Estimates, from a fitted model

Columns: ML-estimated thermal conductivity [W/(m K)]; ML-estimated melting point T_m [kelvins]; ML-estimated volume per atom [Å³]
La0.2Ce0.8Fe4P12, 13 1600 14.0
Ba2IrS4, 1.2 1600 25
Na2Hf0.2Zr0.8Se3, 1.0 1300 24
CdGa2PdS2Se4, 1.5 1100 24
RuSe, 10 1500 16.7
AlGeTe3, 1.1 900 30
BeSnP2, 19 1400 19.7
Cs2MnBi2Se5, 0.53 1100 33
In3Ga5O12, 11 2000 11.3
Cu0.45Ag0.5In0.6Tb0.4Te2, 0.65 1100 30
AgLu(MoO4)2, 1.8 1300 13.1
Rb9BiTe6, 0.53 1000 44
Ir0.02Sn0.98O2, 74 2200 11.8
Zr3Pd3O4, 6.5 1900 13.2
Ca4TbAs3O10, 1.8 1500 14.9
Ag3GeP7, 1.6 1000 19.4